# A fitted model's guesses for possibly hypothetical materials (not calculations)

[ML-HSE06 with spin–orbit coupling] In0.5625Al0.1875Ga0.25As/In0.3125Al0.6875As0.5625Sb0.4375 heterojunction (substrate: InP(001)) (remark: this method failed a lab check): valence band discontinuity ΔEv (positive if higher in the first layer) = -0.29 eV
[ML-r²SCAN with HSE06 band edges] LaIr2 on In2AsP(001) (remark: this method failed a lab check): barrier height ΦBn = -0.26 eV
[ML-r²SCAN+rVV10] amorphous In45Sn42Ga13 oxide (remark: a learned potential made the glass): energy of formation from the elements = -1.80 eV per atom
[ML-r²SCAN+rVV10] In2GaScN4(11-20) slab (No. 160): ionization energy = 4.89 eV
[ML-DFT-r2SCAN] CaCu3Ga2Sb2O12 (Pn-3), neutral O vacancy, O-rich: formation energy E_f = 3.79 eV
[ML-r²SCAN+rVV10 and HSE06] KS2F9 (No. 58): ε∞ = 2.05
[ML-r²SCAN+rVV10] Ba3Zn3Ag12Se2S10 (No. 152): shear modulus = 18.8 GPa
[ML-r²SCAN+U] MgMn2SnO6 (No. 146) (remark: without LO-TO splitting): top zone-centre optical mode = 612 cm⁻¹
[ML-DFT-r2SCAN] ScCu8(101) slab (No. 139): DFT-r2SCAN CH3 adsorption energy = 0.26 eV
[ML-r²SCAN+U] Li4MnTaO6 (No. 5): CBM effective mass = 2.9 m₀
[ML-r²SCAN+rVV10] non-crystalline Pb0.56Te0.44O1.44 (remark: a learned potential made the glass): Young's modulus E = 29.0 GPa
[ML-DFT-r2SCAN] SrGe24Ta6Al9C18O6 (No. 189): formation energy from the elements = -0.52 eV per atom